Machine-learning estimates, not calculations

baddeleyite-type HfO2, S_O-Na_i pair; surrogate HSE06 (remark: shallow levels aren't counted); charge-state transition level (7+/5+) referenced to the VBM: 0.75 eV
rhombohedral AlLaO3 [#167], Ag_Al-Si_Al pair; estimated HSE06 (remark: shallow levels aren't counted); charge-state transition level (0/-) referenced to the VBM: 1.37 eV
m-ZrO2, Li_Zr-Ti_Zr pair; ML-predicted HSE06 (remark: shallow levels aren't counted); charge-state transition level (+/0) referenced to the VBM: 0.72 eV
rutile GeO2 [#136], Cl_O-N_O pair; ML-HSE06 (remark: shallow levels aren't counted); charge-state transition level (6+/4+) referenced to the VBM: 0.05 eV
CuAu-I ordered InGaAs2 [P-4m2], Ge on In's site next to N on As's site, an ordered alloy; ML-predicted HSE06 (remark: shallow levels aren't counted); charge-state transition level (+/-) referenced to the VBM: 0.55 eV
diamond cubic Si [#227], Co_Si-Ge_Si pair; ML-estimated HSE06 (remark: shallow levels aren't counted); charge-state transition level (+/0) referenced to the VBM: 0.25 eV
sapphire (Al2O3), Ga_Al-Na_i pair; estimated HSE06 (remark: shallow levels aren't counted); charge-state transition level (+/-) referenced to the VBM: 6.71 eV
monoclinic Ga2O3, Cd_Ga-P_Ga pair; ML-estimated HSE06 (remark: shallow levels aren't counted); charge-state transition level (2+/+) referenced to the VBM: 0.37 eV
HfSiO4 [#141], Be_i-H_i pair; ML-estimated HSE06 (remark: shallow levels aren't counted); charge-state transition level (+/-) referenced to the VBM: 5.73 eV
B4 ZnO, complex formed by a substitutional molybdenum impurity at the zinc site and a substitutional boron impurity at the zinc site; ML-estimated HSE06 (remark: shallow levels aren't counted); charge-state transition level (3+/2+) referenced to the VBM: 1.49 eV
hexagonal La2O3 [#164], Mg_La-Y_La pair; surrogate HSE06 (remark: shallow levels aren't counted); charge-state transition level (+/-) referenced to the VBM: 0.82 eV
wurtzite AlN [#186], W_Al-v_Al pair; ML-HSE06 (remark: shallow levels aren't counted); charge-state transition level (0/-) referenced to the VBM: 2.97 eV
rutile SnO2 [#136], As_Sn-Sc_Sn pair; ML-predicted HSE06 (remark: shallow levels aren't counted); charge-state transition level (2+/+) referenced to the VBM: 0.08 eV
Cu2O [#224], Cd_Cu-H_i pair; ML-estimated HSE06 (remark: shallow levels aren't counted); charge-state transition level (+/0) referenced to the VBM: 0.74 eV
β-Si3N4 [P63/m], Hf on Si's site next to Lu on Si's site; ML-predicted HSE06 (remark: shallow levels aren't counted); charge-state transition level (+/0) referenced to the VBM: 0.29 eV
2H-MoS2, Al_Mo-v_S pair; ML-HSE06 (remark: shallow levels aren't counted); charge-state transition level (-/2-) referenced to the VBM: 0.46 eV
CaF2 [#225], O_F-C_i pair; ML-predicted HSE06 (remark: shallow levels aren't counted); charge-state transition level (+/0) referenced to the VBM: 5.08 eV
4H-SiC, Sn_C-C_i pair; estimated HSE06 (remark: shallow levels aren't counted); charge-state transition level (0/-) referenced to the VBM: 2.67 eV
bixbyite In2O3 [Ia-3], Mo on In's site next to interstitial Be; ML-HSE06 (remark: shallow levels aren't counted); charge-state transition level (5+/4+) referenced to the VBM: 1.07 eV
ZrHfO4 [#7], Cd_Zr-Y_Zr pair, ordered alloy structure; ML-estimated HSE06 (remark: shallow levels aren't counted); charge-state transition level (-/3-) referenced to the VBM: 1.38 eV
tungstenite (WS2) [#194], In_W-Nb_W pair; ML-predicted HSE06 (remark: shallow levels aren't counted); charge-state transition level (2-/3-) referenced to the VBM: 0.97 eV
cubic Y2O3, Ta_Y-O_i pair; ML-estimated HSE06 (remark: shallow levels aren't counted); charge-state transition level (3+/2+) referenced to the VBM: 0.16 eV
cubic Sc2O3, Mg_Sc-v_Sc pair; estimated HSE06 (remark: shallow levels aren't counted); charge-state transition level (0/-) referenced to the VBM: 1.48 eV
alpha-GaN, Co_i-F_i pair; estimated HSE06 (remark: shallow levels aren't counted); charge-state transition level (+/0) referenced to the VBM: 1.88 eV